Estimates from a network trained on simulations for possibly hypothetical materials.

YGaO₃ (R3c)
functional: ML-r2SCAN+U shifted to the HSE06 gap
onset of direct absorption at 10 per μm: 6.23 eV

Cs3Sr2PaTe6 (C2/m)
functional: ML-r2SCAN+rVV10 shifted to the HSE06 gap
onset of direct absorption at 10 per μm: 2.67 eV

CsICl₄ (C2/c)
functional: ML-r2SCAN+rVV10 shifted to the HSE06 gap
onset of direct absorption at 10 per μm: 3.84 eV

LaGeTaO₆ (P312)
functional: ML-r2SCAN shifted to the HSE06 gap
onset of direct absorption at 10 per μm: 5.95 eV

ordered Cs₀.₂₅K₀.₃₇₅Na₀.₃₇₅H (P1)
functional: ML-r2SCAN+rVV10 shifted to the HSE06 gap
onset of direct absorption at 10 per μm: 4.50 eV

LiBaRhBr₆ (P312)
functional: ML-r2SCAN+rVV10 shifted to the HSE06 gap
onset of direct absorption at 10 per μm: 3.30 eV

Cd2Hg6PdO6 (Ama2)
functional: ML-r2SCAN shifted to the HSE06 gap
onset of direct absorption at 10 per μm: 2.33 eV

SrInClO₆ (P312)
functional: ML-r2SCAN shifted to the HSE06 gap
onset of direct absorption at 10 per μm: 5.87 eV